Predictions of a model fitted to DFT for real and hypothetical materials:

Formula, Space group, Method, Abbe no.
Sr3Ta6Ti4O26, P-62m, ML-r2SCAN shifted to the HSE06 gap, 23.5